Estimated by a model fitted to DFT

At the surrogate HSE06 hybrid DFT level, B on Ga's site next to Na on Ga's site in wurtzite GaN in P63mc shows a binding energy of the complex (E_F at midgap, positive if bound) of 0.4 eV. At the estimated HSE06 hybrid DFT level, As-site F adjacent to As-site C in cubic boron arsenide shows a binding energy of the complex (C_As¹⁻ + F_As¹⁻ ⇌ (C_As–F_As)²⁻, positive if bound) of 0.17 eV. According to estimated HSE06 hybrid DFT, Zn-site C adjacent to Se-site C in zinc selenide has a binding energy of the complex (C_Se¹⁻ + C_Zn²⁺ ⇌ (C_Se–C_Zn)¹⁺, positive if bound) of 2.04 eV. At the ML-predicted HSE06 hybrid DFT level, Ru on Si's site next to interstitial F in diamond cubic Si in Fd-3m shows a binding energy of the complex (Ru_Si⁰ + Fᵢ¹⁻ ⇌ (Ru_Si–Fᵢ)¹⁻, positive if bound) of 0.91 eV.